Machine-learning estimates, not calculations

{"formula": "P63/mmc Ti2AlC(0001) on Pm-3m NbIr3(100)", "xc": "ML-r²SCAN+rVV10", "ideal work of separation [J/m2]": 6.41}
{"formula": "CrO2 (110)/Fe3Al2Si4 (010)", "xc": "ML-r²SCAN+rVV10", "ideal work of separation [J/m2]": 2.86}
{"formula": "Cmcm Fe3Al2Si4(010) on I4/mmm NbPd3(101)", "xc": "ML-r²SCAN+rVV10", "ideal work of separation [J/m2]": 4.44}
{"formula": "Sb2Se3 (100)/CsAu (100)", "xc": "ML-r²SCAN+rVV10", "ideal work of separation [J/m2]": 0.44}
{"formula": "Fd-3m ZrW2(111) on Pm-3m TiIr3(111)", "xc": "ML-r²SCAN+rVV10", "ideal work of separation [J/m2]": 5.99}
{"formula": "Ho (10-10)/BaO2 (110)", "xc": "ML-r²SCAN+rVV10", "remark": "this method failed a lab check: work of separation", "ideal work of separation [J/m2]": 4.34}
{"formula": "Pm-3m SrTiO3(100) on Pna21 ZnSiN2(010)", "xc": "ML-r²SCAN+rVV10", "ideal work of separation [J/m2]": 1.31}
{"formula": "PtCoO2 (0001)/Pt3Si (11-1)", "xc": "ML-r²SCAN+rVV10", "ideal work of separation [J/m2]": 4.99}
{"formula": "F-43m BeSe(110) on R3m KNO3(11-20)", "xc": "ML-r²SCAN+rVV10", "ideal work of separation [J/m2]": 0.49}
{"formula": "P4/nmm ZrS(001) on Im-3m Mo(110)", "xc": "ML-r²SCAN+rVV10", "ideal work of separation [J/m2]": 2.55}
{"formula": "Ni(111) on Ni2Si(210) (Co2Si structure)", "xc": "ML-r²SCAN+rVV10", "remark": "this method has passed no lab check, and failed one on pairs that react", "ideal work of separation [J/m2]": 4.54}
{"formula": "F-43m NiMnSb(100) on Pm-3m KTaO3(100)", "xc": "ML-r²SCAN+rVV10", "remark": "this method failed a lab check: work of separation", "ideal work of separation [J/m2]": 1.05}
{"formula": "CuAu (001)/BaZnOS (001)", "xc": "ML-r²SCAN+rVV10", "remark": "this method failed a lab check: work of separation", "ideal work of separation [J/m2]": 1.13}
{"formula": "Ce (001) in contact with N-terminated TaN (10−12) (tungsten carbide type)", "xc": "ML-r²SCAN+rVV10", "remark": "this method has passed no lab check, and failed one on pairs that react", "ideal work of separation [J/m2]": 3.89}
{"formula": "Ti (0001)/Sr3Ti2O7 (001)", "xc": "ML-r²SCAN+rVV10", "remark": "this method failed a lab check: work of separation", "ideal work of separation [J/m2]": 1.89}
{"formula": "YRh2 (111)/YAlO3 (110)", "xc": "ML-r²SCAN+rVV10", "remark": "this method failed a lab check: work of separation", "ideal work of separation [J/m2]": 2.47}